Surrogate-model predictions

## ZnS (F-43m), I migration by the vacancy mechanism, zinc-blende, on S's site, paired with a vacancy of S, charge +1
estimated HSE06 results
migration barrier: 2.82 eV

## MgO (Fm-3m), Cu migration by the vacancy mechanism, rock-salt, on Mg's site, paired with a vacancy of Mg, charge -3
ML-predicted r²SCAN results
migration barrier: 1.82 eV

## yttrium fluoride (YF₃) (Pnma), diffusion of interstitial Pt, orthorhombic, charge state +2
ML-r²SCAN results
migration barrier: 1.98 eV

## silicon carbide (SiC) (P6₃mc), C-vacancy-assisted migration of C-site S, 4H, charge state -1
ML-r²SCAN results
migration barrier: 3.48 eV

## indium phosphide (InP) (F4̄3m), In-vacancy-assisted migration of In-site Na, zinc-blende, charge state -5
ML-estimated r²SCAN results
migration barrier: 1.69 eV

## Cu2O (Pn-3m), Hf migration by the interstitial mechanism, cuprite, charge +4
ML-predicted r²SCAN results
migration barrier: 1.1 eV

## ZnTe (F-43m), H migration by the interstitial mechanism, zinc-blende, charge +1
ML-predicted r²SCAN results
migration barrier: 0.5 eV

## cobalt disilicide (CoSi₂) (Fm3̄m), Si-vacancy-assisted migration of Si-site Ti, fluorite-type
surrogate r²SCAN results
migration barrier: 1.95 eV

## alumina (Al₂O₃) (R3̄c), diffusion of interstitial N, corundum, charge state +1
ML-predicted r²SCAN results
migration barrier: 2.57 eV

## tin monoxide (SnO) (P4/nmm), diffusion of interstitial Be, tetragonal, charge state +2
ML-estimated r²SCAN results
migration barrier: 0.78 eV

## Si2N2O (Cmc21), C migration by the interstitial mechanism, orthorhombic, charge -2
ML-r²SCAN results
migration barrier: 1.94 eV

## aluminum arsenide (AlAs) (F4̄3m), diffusion of interstitial Ru, zinc-blende, charge state +1
ML-predicted r²SCAN results
migration barrier: 0.98 eV

## titanium nitride (TiN) (Fm3̄m), Ti-vacancy-assisted migration of Ti-site Br, rock-salt
estimated r²SCAN results
migration barrier: 3.46 eV

## titanium dioxide (TiO₂) (I4₁/amd), diffusion of interstitial Fe, anatase, charge state +2
surrogate r²SCAN results
migration barrier: 0.79 eV

## silicon (Si) (Fd3̄m), Si-vacancy-assisted migration of Si-site Na, diamond-cubic, charge state +1
ML-predicted HSE06 results
migration barrier: 2.03 eV

## YAG (Y₃Al₅O₁₂) (Ia3̄d), diffusion of interstitial Ru, garnet, charge state +4
surrogate HSE06 results
migration barrier: 1.5 eV